CaAc2S4 [Pnma]
functional: ML-r2SCAN
remark: without LO-TO splitting
highest zone-center phonon frequency: 309 cm⁻¹

RuHgMgSe4 [Cm, No. 8]
functional: ML-r2SCAN+rVV10
remark: without LO-TO splitting
highest zone-center phonon frequency: 306 cm⁻¹

InAgGeTe4 [I-4, No. 82]
functional: ML-r2SCAN+rVV10
remark: without LO-TO splitting
highest zone-center phonon frequency: 220 cm⁻¹

Mn9Np2La12CsO43 [R-3m, No. 166]
functional: ML-r2SCAN+U
remark: without LO-TO splitting
highest zone-center phonon frequency: 737 cm⁻¹

Ca4InS6H [Cm, No. 8]
functional: ML-r2SCAN
remark: without LO-TO splitting
highest zone-center phonon frequency: 1840 cm⁻¹

Ir2SiO6 [P42/mnm]
functional: ML-r2SCAN
remark: without LO-TO splitting
highest zone-center phonon frequency: 823 cm⁻¹

CuSiBi2 [I-42d]
functional: ML-r2SCAN
remark: without LO-TO splitting
highest zone-center phonon frequency: 309 cm⁻¹

Mn2BiO4 [I41/a, No. 88]
functional: ML-r2SCAN
remark: without LO-TO splitting
highest zone-center phonon frequency: 574 cm⁻¹

Rb2KSiF7 [P4/mbm, No. 127]
functional: ML-r2SCAN
remark: without LO-TO splitting
highest zone-center phonon frequency: 746 cm⁻¹

AlGa3 [Pm-3n, No. 223]
functional: ML-r2SCAN
remark: without LO-TO splitting
highest zone-center phonon frequency: 260 cm⁻¹

Ti10V5In4S8 [I4/m]
functional: ML-r2SCAN
remark: without LO-TO splitting
highest zone-center phonon frequency: 426 cm⁻¹

Si2SnGeO6 [I4/mmm, No. 139]
functional: ML-r2SCAN+U
remark: without LO-TO splitting
highest zone-center phonon frequency: 1097 cm⁻¹

Ir2Hf7Te2 [Imm2, No. 44]
functional: ML-r2SCAN
remark: without LO-TO splitting
highest zone-center phonon frequency: 219 cm⁻¹

Tl9Cs2B3Se4S9 [P4mm, No. 99]
functional: ML-r2SCAN
remark: without LO-TO splitting
highest zone-center phonon frequency: 871 cm⁻¹

HfSc2YAs4 [P2/m, No. 10]
functional: ML-r2SCAN+rVV10
remark: without LO-TO splitting
highest zone-center phonon frequency: 276 cm⁻¹

InMgF5 [P-1, No. 2]
functional: ML-r2SCAN
remark: without LO-TO splitting
highest zone-center phonon frequency: 601 cm⁻¹

W2Pt [I-43d, No. 220]
functional: ML-r2SCAN
remark: without LO-TO splitting
highest zone-center phonon frequency: 208 cm⁻¹

AlCsAs2S5 [Cc, No. 9]
functional: ML-r2SCAN
remark: without LO-TO splitting
highest zone-center phonon frequency: 476 cm⁻¹

In2SiO3 [I-42m, No. 121]
functional: ML-r2SCAN
remark: without LO-TO splitting
highest zone-center phonon frequency: 957 cm⁻¹

GaAgTi4C2 [P321, No. 150]
functional: ML-r2SCAN
remark: without LO-TO splitting
highest zone-center phonon frequency: 615 cm⁻¹

C5H13N3O3 [C2, No. 5]
functional: ML-r2SCANh
remark: without LO-TO splitting
highest zone-center phonon frequency: 3448 cm⁻¹

Hf2HgO5 [Cmcm, No. 63]
functional: ML-HSE06
remark: without LO-TO splitting
highest zone-center phonon frequency: 763 cm⁻¹

Ga2Sr6As7O17 [C2/m, No. 12]
functional: ML-r2SCAN
remark: without LO-TO splitting
highest zone-center phonon frequency: 839 cm⁻¹

Sn2SiO6 [C2/c, No. 15]
functional: ML-PBEsol+U
remark: without LO-TO splitting
highest zone-center phonon frequency: 1028 cm⁻¹

V24SiC7O48 [P1, No. 1]
functional: ML-r2SCAN+U+rVV10
remark: without LO-TO splitting
highest zone-center phonon frequency: 1473 cm⁻¹

Ca3Sr2Ba4Se9 [Cmce, No. 64]
functional: ML-r2SCAN+rVV10
remark: without LO-TO splitting
highest zone-center phonon frequency: 225 cm⁻¹

CdMg3Te4 [I212121, No. 24]
functional: ML-HSEsol
remark: without LO-TO splitting
highest zone-center phonon frequency: 278 cm⁻¹

Zn4RbAs3 [P4/mmm, No. 123]
functional: ML-r2SCAN
remark: without LO-TO splitting
highest zone-center phonon frequency: 229 cm⁻¹

SrCu2Te2O6F2 [P21, No. 4]
functional: ML-r2SCAN
remark: without LO-TO splitting
highest zone-center phonon frequency: 775 cm⁻¹

GaBAsS4 [Aea2, No. 41]
functional: ML-HSEsol
remark: without LO-TO splitting
highest zone-center phonon frequency: 878 cm⁻¹

SrHfB2O6 [R-3, No. 148]
functional: ML-r2SCAN
remark: without LO-TO splitting
highest zone-center phonon frequency: 1260 cm⁻¹

SrMg7O8 [P4/mmm, No. 123]
functional: ML-PBEsol+U
remark: without LO-TO splitting
highest zone-center phonon frequency: 652 cm⁻¹